Estimated by a model fitted to DFT

ML-predicted r2SCAN+rVV10 run on Fm-3m Ni(100) on Pbcn CaB2O4(001) (remark: this method failed a lab check: work of separation) finished: work of separation = 0.87 J/m²
ML-predicted r2SCAN+rVV10 run on AgI(111)A [F-43m] deposited on TlBiTe2(01-12) [R-3m] finished: work of separation = 0.71 J/m²
ML-predicted r2SCAN+rVV10 run on I4/mmm La2BiO2(103) on Im-3m Nb(110) finished: work of separation = 2.1 J/m²
ML-predicted r2SCAN+rVV10 run on Cu(111) [Fm-3m] deposited on Mo3Ge(100) [Pm-3n] finished: work of separation = 3.28 J/m²
ML-predicted r2SCAN+rVV10 run on Al-terminated LiAlO2(101) with a Ni(111) overlayer (remark: this method failed a lab check: a work of adhesion's change between two substrates) finished: work of separation = 1.58 J/m²
ML-predicted r2SCAN+rVV10 run on Sr3V2O8(0001) [R-3m] deposited on CaPtF6(01-12) [R-3] finished: work of separation = 0.43 J/m²
ML-predicted r2SCAN+rVV10 run on NbSe2(0001) [P63/mmc] deposited on KBiS2(11-20) [R-3m] (remark: this method failed a lab check: work of separation) finished: work of separation = 0.41 J/m²
ML-predicted r2SCAN+rVV10 run on Co-terminated CoSi(111) with a Nb(110) overlayer (remark: this method has passed no lab check, and failed one on pairs that react) finished: work of separation = 4.27 J/m²
ML-predicted r2SCAN+rVV10 run on I4/mmm Gd2BiO2(001) on I4/mcm SrS2(001) (remark: this method failed a lab check: work of separation) finished: work of separation = 3.26 J/m²
ML-predicted r2SCAN+rVV10 run on Au(111) [Fm-3m] deposited on Cu2CdGeSe4(103) [I-42m] (remark: this method failed a lab check: work of separation) finished: work of separation = 0.98 J/m²
ML-predicted r2SCAN+rVV10 run on TiSi2(021) [Cmcm] deposited on LaH2(111) [Fm-3m] finished: work of separation = 2.1 J/m²
ML-predicted r2SCAN+rVV10 run on MoO2(001) [P42/mnm] deposited on Os(0001) [P63/mmc] finished: work of separation = 2.26 J/m²
ML-predicted r2SCAN+rVV10 run on Fm-3m PbSe(100) on R-3m RbHoSe2(0001) finished: work of separation = 0.23 J/m²
ML-predicted r2SCAN+rVV10 run on TiAlN2(001) [P4/mmm] [rock salt (100)] deposited on BiOI(001) [P4/nmm] (remark: this method failed a lab check: work of separation) finished: work of separation = 0.97 J/m²
ML-predicted r2SCAN+rVV10 run on CaAgAs(10-10) [P-62m] deposited on LaSeF(10-12) [P63/mmc] finished: work of separation = 1.18 J/m²
ML-predicted r2SCAN+rVV10 run on P4/mmm TiAl(101) on I4/mmm SnF4(001) (remark: this method failed a lab check: work of separation) finished: work of separation = 2.27 J/m²
ML-predicted r2SCAN+rVV10 run on MoSi-terminated Mo3Si(001) with an Au(001) overlayer (remark: this method has passed no lab check, and failed one on pairs that react) finished: work of separation = 2.93 J/m²
ML-predicted r2SCAN+rVV10 run on FeAl6(001) [Cmcm] deposited on SrMg2N2(0001) [P-3m1] (remark: this method failed a lab check: work of separation) finished: work of separation = 2.02 J/m²
ML-predicted r2SCAN+rVV10 run on YGe(001) [Cmcm] deposited on Ta6S(100) [C2/c] finished: work of separation = 2.26 J/m²
ML-predicted r2SCAN+rVV10 run on Cmcm CrB(111) on Fm-3m Ir(100) finished: work of separation = 5.44 J/m²
ML-predicted r2SCAN+rVV10 run on R-3m Sb2Te3(0001) on Fm-3m SnTe(111) finished: work of separation = 0.45 J/m²
ML-predicted r2SCAN+rVV10 run on P-3m1 SrMg2N2(10-11) on Fm-3m YN(100) finished: work of separation = 1.34 J/m²
ML-predicted r2SCAN+rVV10 run on Pnma NiGe(001) on Pbcn Mo2C(010) finished: work of separation = 3.43 J/m²
ML-predicted r2SCAN+rVV10 run on NiB(110) [Cmcm] deposited on Bi2Ru2O7(100) [Fd-3m] finished: work of separation = 1.78 J/m²